Estimated by a model fitted to DFT

We ran ML-predicted HSE06 on the Be_{Ga}-Al_{Ga} complex in zinc-blende gallium monoarsenide and found that its binding energy of the complex (neutral pair from neutral constituents, positive = bound) is -0.02 eV. We ran estimated HSE06 on the Liᵢ-Zr_{Ga} complex in β-gallia and found that its binding energy of the complex (neutral pair from neutral constituents, positive = bound) is -0.39 eV. We ran ML-predicted HSE06 on interstitial Mn next to interstitial N in 4H-SiC (P63mc) and found that its binding energy of the complex (Fermi energy at mid-gap, positive = bound) is 2.22 eV. When the Zr_{Be}-F_{O} complex in α-beryllium monoxide is calculated with estimated HSE06, the binding energy of the complex (F_{O} (q = -1) + Zr_{Be} (q = -1) → (F_{O}-Zr_{Be}) (q = -2), positive = bound) is 3.68 eV. When Sc on Ga's site next to Y on Ga's site in InGaZnO4 (P2/m) (an ordered alloy) is calculated with ML-HSE06, the binding energy of the complex (Sc_{Ga} (q = 0) + Y_{Ga} (q = +1) → (Sc_{Ga}-Y_{Ga}) (q = +1), positive = bound) is 0.09 eV. When C on Sb's site next to interstitial Sb in zinc-blende GaSb (F-43m) is calculated with ML-estimated HSE06, the binding energy of the complex (C_{Sb} (q = -1) + Sbᵢ (q = 0) → (C_{Sb}-Sbᵢ) (q = -1), positive = bound) is 0.62 eV. When the Nᵢ-Cuᵢ complex in m-hafnium dioxide is calculated with surrogate HSE06, the binding energy of the complex (Cuᵢ (q = +1) + Nᵢ (q = +1) → (Cuᵢ-Nᵢ) (q = +2), positive = bound) is 0.48 eV. When the Fᵢ-Li_{Al} complex in α-aluminium oxide is calculated with ML-HSE06, the binding energy of the complex (neutral pair from neutral constituents, positive = bound) is 1.59 eV. We ran ML-estimated HSE06 on the Mnᵢ-Liᵢ complex in diamond-cubic germanium and found that its binding energy of the complex (Liᵢ (q = +1) + Mnᵢ (q = 0) + e⁻ → (Liᵢ-Mnᵢ) (q = 0), positive = bound) is 0.38 eV. We ran ML-HSE06 on the Y_{Al}-Sb_{Al} complex in wurtzite aluminium nitride (P6₃mc) and found that its binding energy of the complex (Sb_{Al} (q = -2) + Y_{Al} (q = 0) → (Sb_{Al}-Y_{Al}) (q = -2), positive = bound) is 0.55 eV. We ran ML-predicted HSE06 on the V_{Zn}-Ga_{O} complex in zincite (zinc monoxide) and found that its binding energy of the complex (Ga_{O} (q = +3) + V_{Zn} (q = +1) → (Ga_{O}-V_{Zn}) (q = +4), positive = bound) is 5.4 eV. We ran ML-HSE06 on the Kᵢ-Pt_{C} complex in diamond (carbon) and found that its binding energy of the complex (Pt_{C} (q = -1) + Kᵢ (q = +1) → (Pt_{C}-Kᵢ) (q = 0), positive = bound) is 2.2 eV. We ran surrogate HSE06 on Te on O's site next to Zn on Zr's site in monoclinic ZrO2 (P21/c) and found that its binding energy of the complex (Fermi level at the host's own trapped hole's level, positive = bound) is 2.82 eV. We ran ML-predicted HSE06 on the Sn_{In}-Mo_{In} complex in zinc-blende indium monophosphide (F4̄3m) and found that its binding energy of the complex (Fermi energy at mid-gap, positive = bound) is -0.2 eV. We ran ML-HSE06 on the V_{Al}-P_{Al} complex in cubic aluminium arsenide and found that its binding energy of the complex (P_{Al} (q = +2) + V_{Al} (q = -1) → (P_{Al}-V_{Al}) (q = +1), positive = bound) is 1.18 eV. When the Sr_{La}-B_{Al} complex in rhombohedral perovskite lanthanum aluminum oxide is calculated with surrogate HSE06, the binding energy of the complex (Fermi energy at mid-gap, positive = bound) is 0.08 eV. We ran ML-HSE06 on the Fᵢ-Li_{Mo} complex in molybdenite (molybdenum(IV) sulfide) (P6₃/mmc) and found that its binding energy of the complex (Li_{Mo} (q = -2) + Fᵢ (q = -1) → (Li_{Mo}-Fᵢ) (q = -3), positive = bound) is -0.04 eV. When the Y_{Ga}-Ca_{Ga} complex in wurtzite gallium mononitride (P6₃mc) is calculated with ML-estimated HSE06, the binding energy of the complex (Fermi energy at mid-gap, positive = bound) is -0.07 eV. When the Cuᵢ-Na_{La} complex in hexagonal lanthanum(III) oxide is calculated with ML-predicted HSE06, the binding energy of the complex (neutral pair from neutral constituents, positive = bound) is 5.85 eV. When the Naᵢ-Nᵢ complex in alpha-quartz silicon(IV) oxide is calculated with ML-predicted HSE06, the binding energy of the complex (Nᵢ (q = +1) + Naᵢ (q = +1) → (Nᵢ-Naᵢ) (q = +2), positive = bound) is -1.13 eV. When substitutional Cu on the B site adjacent to the B vacancy in c-boron arsenide is calculated with surrogate HSE06, the binding energy of the complex (neutral pair from neutral constituents, positive = bound) is 1.16 eV. We ran ML-HSE06 on the V_{S}-Se_{S} complex in 2H-tungsten(IV) sulfide (P6₃/mmc) and found that its binding energy of the complex (Se_{S} (q = 0) + V_{S} (q = 0) → (Se_{S}-V_{S}) (q = 0), positive = bound) is 0.02 eV. We ran estimated HSE06 on the S_{O}-Hf_{In} complex in c-indium sesquioxide and found that its binding energy of the complex (Hf_{In} (q = +1) + S_{O} (q = 0) → (Hf_{In}-S_{O}) (q = +1), positive = bound) is -0.27 eV. We ran ML-predicted HSE06 on the Sc_{Ga}-Ge_{Ga} complex in zinc-blende gallium monophosphide and found that its binding energy of the complex (Ge_{Ga} (q = +1) + Sc_{Ga} (q = 0) → (Ge_{Ga}-Sc_{Ga}) (q = +1), positive = bound) is 0.03 eV.